Estimated by a model fitted to DFT

Calculations on I4/mmm Pt2Si(101) on I4/mcm Hf2Si(211) with estimated r2SCAN+rVV10 yield a W_sep of 3.52 J/m². With estimated r2SCAN+rVV10, we obtain for a hexagonal Ti(10-10)/face-centered cubic Ag(111) stack a W_sep of 2.95 J/m². Calculations on a rhombohedral Sb(0001)/hexagonal Zn(0001) stack with estimated r2SCAN+rVV10 yield a W_sep of 0.57 J/m². With estimated r2SCAN+rVV10, we obtain for Na(110) on IrO2(110) (rutile structure) (remark: this method has passed no lab check, and failed one on pairs that react) a W_sep of 2.2 J/m². With estimated r2SCAN+rVV10, we obtain for an α-Ta(110)/hexagonal Hf(0001) stack a W_sep of 4.33 J/m². With estimated r2SCAN+rVV10, we obtain for an α-Ta(110)/monoclinic BiO2(100) stack (remark: this method failed a lab check: work of separation) a W_sep of 5.04 J/m². Calculations on a tetragonal Sn(110)/cubic AlSb(110) stack with estimated r2SCAN+rVV10 (remark: this method failed a lab check: work of separation) yield a W_sep of 1.02 J/m². Calculations on Cmcm NiB(111) on Pmna PdP2O6(210) with estimated r2SCAN+rVV10 (remark: this method failed a lab check: work of separation) yield a W_sep of 1.36 J/m². Calculations on a tetragonal Ir3Si(001)/tetragonal SmSF(001) stack with estimated r2SCAN+rVV10 (remark: this method failed a lab check: work of separation) yield a W_sep of 2.16 J/m². With estimated r2SCAN+rVV10, we obtain for a cubic Ti2C(111)/cubic TiC(100) stack a W_sep of 4.29 J/m². Calculations on a cubic ThN(100)/orthorhombic CaTiO3(010) stack with estimated r2SCAN+rVV10 (remark: this method failed a lab check: work of separation) yield a W_sep of 2.01 J/m².